Surrogate-model predictions

Formula  Space group  Case  Functional  Result
quartz (silicon dioxide)  #154  C-Fe pair (C_O–Fe_Si)  estimated DFT-HSE06  pairing energy (C_O⁰ + Fe_Si⁰ → (C_O-Fe_Si)⁰, positive if bound) 2.6 eV
bromellite (beryllia)  -  Li-Cl pair (Li_Be–Cl_i)  ML-predicted DFT-HSE06  pairing energy (Li_Be⁻ + Cl_i⁰ → (Li_Be-Cl_i)⁻, positive if bound) 0.61 eV
2H-tungsten diselenide  -  C-C pair (C_Se–C_W)  surrogate DFT-HSE06  pairing energy (neutral defects, positive if bound) 0.49 eV
beta-gallium(III) oxide  #12  In-W pair (In_Ga–W_Ga)  ML-estimated DFT-HSE06  pairing energy (In_Ga⁰ + W_Ga³⁺ → (In_Ga-W_Ga)³⁺, positive if bound) -0.05 eV
HfZrO4  Pc  La on Zr's site next to a vacancy of Zr, an ordered alloy  estimated DFT-HSE06  pairing energy (EF at the CBM, positive if bound) -0.14 eV
diamond cubic Si  Fd-3m  Lu on Si's site next to interstitial Cr  estimated DFT-HSE06  pairing energy (EF at the VBM, positive if bound) 0.72 eV
bixbyite indium(III) oxide  #206  Be-Ni pair (Be_In–Ni_In)  surrogate DFT-HSE06  pairing energy (Be_In⁺ + Ni_In⁰ → (Be_In-Ni_In)⁺, positive if bound) 0.82 eV
cubic cadmium telluride  -  I-Na pair (I_Te–Na_Cd)  estimated DFT-HSE06  pairing energy (I_Te⁺ + Na_Cd⁻ → (I_Te-Na_Cd)⁰, positive if bound) 0.62 eV
sinoite (disilicon dinitride oxide)  -  N-vacancy pair (N_O–v_N)  ML-predicted DFT-HSE06  pairing energy (N_O⁻ + v_N⁰ → (N_O-v_N)⁻, positive if bound) 0.39 eV
α-aluminum oxide  -  Re-Zn pair (Re_Al–Zn_Al)  estimated DFT-HSE06  pairing energy (Re_Al⁺ + Zn_Al⁻ → (Re_Al-Zn_Al)⁰, positive if bound) 0.6 eV
zinc-blende gallium(III) arsenide  -  Be-Cl pair (Be_i–Cl_i)  estimated DFT-HSE06  pairing energy (neutral defects, positive if bound) 1.21 eV
monoclinic zirconium dioxide  #14  Mg-Be pair (Mg_Zr–Be_i)  estimated DFT-HSE06  pairing energy (Mg_Zr⁰ + Be_i²⁺ → (Mg_Zr-Be_i)²⁺, positive if bound) 0.58 eV
BN  F-43m  Si on B's site next to interstitial Fe  ML-estimated DFT-HSE06  pairing energy (Si_B⁺ + Fe_i⁺ → (Si_B-Fe_i)²⁺, positive if bound) -0.81 eV
Cu2O  Pn-3m  F on O's site next to Mg on Cu's site  estimated DFT-HSE06  pairing energy (EF at the CBM, positive if bound) 0.54 eV
MgO  Fm-3m  Lu on Mg's site next to Zr on Mg's site  ML-DFT-HSE06  pairing energy (neutral defects, positive if bound) 0.75 eV
CuAu-type In0.5Ga0.5As  -  N-P pair (N_As–P_Ga), ordered mixed crystal  estimated DFT-HSE06  pairing energy (N_As⁰ + P_Ga⁰ → (N_As-P_Ga)⁰, positive if bound) 0.69 eV
alpha-gallium(III) nitride  -  S-F pair (S_N–F_i)  ML-estimated DFT-HSE06  pairing energy (S_N⁺ + F_i⁺ → (S_N-F_i)²⁺, positive if bound) -0.28 eV
zinc-blende Si0.5Ge0.5  -  B-Fe pair (B_Ge–Fe_i), ordered mixed crystal  surrogate DFT-HSE06  pairing energy (neutral defects, positive if bound) 1.03 eV
antiferrodistortive STO  -  Al-Li pair (Al_Sr–Li_Sr)  ML-estimated DFT-HSE06  pairing energy (Fermi level at the host's own trapped hole's level, positive if bound) 0.18 eV
wurtzite aluminum nitride  -  Ba-Si pair (Ba_Al–Si_Al)  estimated DFT-HSE06  pairing energy (Ba_Al⁺ + Si_Al⁺ → (Ba_Al-Si_Al)²⁺, positive if bound) 0.08 eV
zircon-type hafnium orthosilicate  -  In-N pair (In_Si–N_O)  estimated DFT-HSE06  pairing energy (EF at the VBM, positive if bound) 2.38 eV
cubic yttria  -  Cl-S pair (Cl_O–S_O)  ML-DFT-HSE06  pairing energy (Cl_O⁺ + S_O⁰ → (Cl_O-S_O)⁺, positive if bound) 0.3 eV
wurtzite zinc(II) oxide  -  F-La pair (F_O–La_Zn)  ML-predicted DFT-HSE06  pairing energy (neutral defects, positive if bound) -0.38 eV
β-Si3N4  P63/m  Nb on Si's site next to a vacancy of N  estimated DFT-HSE06  pairing energy (Nb_Si⁻ + v_N²⁻ → (Nb_Si-v_N)³⁻, positive if bound) 2.61 eV
4H-silicon carbide  -  F-Na pair (F_i–Na_i)  estimated DFT-HSE06  pairing energy (F_i⁺ + Na_i⁺ → (F_i-Na_i)²⁺, positive if bound) 0.13 eV
cubic gallium(III) phosphide  -  Ge-N pair (Ge_Ga–N_i)  estimated DFT-HSE06  pairing energy (Ge_Ga⁺ + N_i⁰ → (Ge_Ga-N_i)⁺, positive if bound) 0.14 eV
cubic diamond (carbon)  -  B-F pair (B_C–F_i)  ML-estimated DFT-HSE06  pairing energy (EF at the CBM, positive if bound) -1.4 eV
zinc-blende indium(III) phosphide  -  Ca-Y pair (Ca_In–Y_In)  surrogate DFT-HSE06  pairing energy (neutral defects, positive if bound) -0.04 eV
2H-molybdenum disulphide  -  F-Si pair (F_S–Si_Mo)  ML-predicted DFT-HSE06  pairing energy (neutral defects, positive if bound) 1.41 eV
monoclinic hafnia  -  Al-Te pair (Al_Hf–Te_O)  ML-predicted DFT-HSE06  pairing energy (Al_Hf⁻ + Te_O⁴⁺ → (Al_Hf-Te_O)³⁺, positive if bound) 3.67 eV
alpha-SnO  P4/nmm  La on Sn's site next to Y on Sn's site  estimated DFT-HSE06  pairing energy (neutral defects, positive if bound) 0.74 eV
rutile (titania)  -  Sn-Cl pair (Sn_Ti–Cl_i)  ML-DFT-HSE06  pairing energy (neutral defects, positive if bound) -0.06 eV